Machine-learning estimates (not calculations).

Task: estimate the ML-r2SCAN+rVV10 result for trigonal SnSe2(0001) on monoclinic Y2SiO5(10-1) (remark: this method failed a lab check).
Answer: work of separation W_sep 0.32 J/m2

Task: estimate the ML-r2SCAN+rVV10 result for Fm-3m TiC(100) on Fm-3m BaSe(100) (remark: this method failed a lab check).
Answer: work of separation W_sep 0.57 J/m2

Task: estimate the ML-r2SCAN+rVV10 result for hexagonal Hf5Ge3(10-10) on tetragonal CaMoO4(112) (remark: this method failed a lab check).
Answer: work of separation W_sep 2.66 J/m2

Q: What does ML-r2SCAN+rVV10 give for hexagonal TaB2(10-11) on rhombohedral PdCoO2(01-15) (remark: this method failed a lab check)?
A: The work of separation W_sep is 2.80 J/m2.

Q: What does ML-r2SCAN+rVV10 give for cubic NaF(100) on orthorhombic SrZnO2(100), coincidence cell 2 (remark: this method failed a lab check)?
A: The work of separation W_sep is 0.57 J/m2.

Task: estimate the ML-r2SCAN+rVV10 result for hexagonal VB2(10-11) on orthorhombic Cu3Sn(100) (remark: this method failed a lab check).
Answer: work of separation W_sep 2.39 J/m2

Q: What does ML-r2SCAN+rVV10 give for tetragonal CoPt(001) on rhombohedral RbHoO2(10-14) (remark: this method failed a lab check)?
A: The work of separation W_sep is 1.15 J/m2.

Q: What does ML-r2SCAN+rVV10 give for hexagonal CaAgP(10-10) on CsCl-type ThTe(100) (remark: this method failed a lab check)?
A: The work of separation W_sep is 2.89 J/m2.

Task: estimate the ML-r2SCAN+rVV10 result for I4/mmm In(101) on P42/mnm IrO2(110) (remark: this method failed a lab check).
Answer: work of separation W_sep 2.37 J/m2

Task: estimate the ML-r2SCAN+rVV10 result for AlB2-type YbSi2(10-11) on tetragonal ZrSiS(001) (remark: this method failed a lab check).
Answer: work of separation W_sep 0.72 J/m2

Task: estimate the ML-r2SCAN+rVV10 result for cubic BAs(111)A on zinc-blende AlSb(100) (remark: this method failed a lab check).
Answer: work of separation W_sep 2.18 J/m2

Q: What does ML-r2SCAN+rVV10 give for orthorhombic AuSn4(001) on hexagonal WC(11-20) (remark: this method failed a lab check)?
A: The work of separation W_sep is 2.54 J/m2.

Q: What does ML-r2SCAN+rVV10 give for Fm-3m NaCl(110) on Pna21 ZnCl2(110) (remark: this method failed a lab check)?
A: The work of separation W_sep is 0.50 J/m2.

Task: estimate the ML-r2SCAN+rVV10 result for cubic ScN(100) on SbScO3(010) [Cc] (remark: this method failed a lab check).
Answer: work of separation W_sep 0.99 J/m2

Task: estimate the ML-r2SCAN+rVV10 result for perovskite CaSnO3(010) on cubic BaSnO3(110) (remark: this method failed a lab check).
Answer: work of separation W_sep 2.17 J/m2

Q: What does ML-r2SCAN+rVV10 give for hexagonal Pd2Si(11-21) on stannite Cu2CdSnTe4(101) (remark: this method failed a lab check)?
A: The work of separation W_sep is 1.30 J/m2.

Task: estimate the ML-r2SCAN+rVV10 result for β′-NbRu(111) on rhombohedral Al6Ge5(11-20) (remark: this method failed a lab check).
Answer: work of separation W_sep 3.99 J/m2

Q: What does ML-r2SCAN+rVV10 give for hexagonal MoS2(0001) on cubic ZnSe(100), coincidence cell 2 (remark: this method failed a lab check)?
A: The work of separation W_sep is 0.32 J/m2.

Task: estimate the ML-r2SCAN+rVV10 result for hexagonal TiB2(10-12) on trigonal Ho2O2Se(0001) (remark: this method failed a lab check).
Answer: work of separation W_sep 2.24 J/m2

Q: What does ML-r2SCAN+rVV10 give for hcp Er(10-10) on orthorhombic Ta3N5(001) (remark: this method failed a lab check)?
A: The work of separation W_sep is 3.86 J/m2.

Task: estimate the ML-r2SCAN+rVV10 result for orthorhombic PtGeSe(010) on orthorhombic SrRuO3(010) (remark: this method failed a lab check).
Answer: work of separation W_sep 1.19 J/m2

Task: estimate the ML-r2SCAN+rVV10 result for I4/mmm Ba2ZrO4(001) on R-3m Th3N4(0001) (remark: this method failed a lab check).
Answer: work of separation W_sep 0.94 J/m2

Task: estimate the ML-r2SCAN+rVV10 result for δ-NbN(100) on cubic Xe(100) (remark: this method failed a lab check).
Answer: work of separation W_sep 0.27 J/m2

Q: What does ML-r2SCAN+rVV10 give for fcc Pd(111) on rhombohedral Ge4As2Te7(0001) (remark: this method failed a lab check)?
A: The work of separation W_sep is 1.93 J/m2.

Task: estimate the ML-r2SCAN+rVV10 result for monoclinic Ga2O3(100) on cubic Mo3Si(100) (remark: this method failed a lab check).
Answer: work of separation W_sep 1.75 J/m2

Q: What does ML-r2SCAN+rVV10 give for hexagonal Hf(0001) on tetragonal BaTiO3(100) (remark: this method failed a lab check)?
A: The work of separation W_sep is 3.14 J/m2.

Q: What does ML-r2SCAN+rVV10 give for bcc Ta(100) on rhombohedral SnSb2Te4(0001) (remark: this method failed a lab check)?
A: The work of separation W_sep is 2.65 J/m2.

Task: estimate the ML-r2SCAN+rVV10 result for B2 HoRh(110) on tetragonal WSi2(001) (remark: this method failed a lab check).
Answer: work of separation W_sep 3.47 J/m2

Task: estimate the ML-r2SCAN+rVV10 result for F-43m AlP(110) on P3m1 CuScS2(11-20) (remark: this method failed a lab check).
Answer: work of separation W_sep 1.10 J/m2

Task: estimate the ML-r2SCAN+rVV10 result for hexagonal Ti2GaC(0001) on cubic AlP(111)A (remark: this method failed a lab check).
Answer: work of separation W_sep 3.32 J/m2

Task: estimate the ML-r2SCAN+rVV10 result for CsCl-type TbZn(110) on cubic V3Ge(100) (remark: this method failed a lab check).
Answer: work of separation W_sep 2.97 J/m2

Q: What does ML-r2SCAN+rVV10 give for tetragonal NbAs(001) on scheelite-type SrZnF4(001) (remark: this method failed a lab check)?
A: The work of separation W_sep is 1.86 J/m2.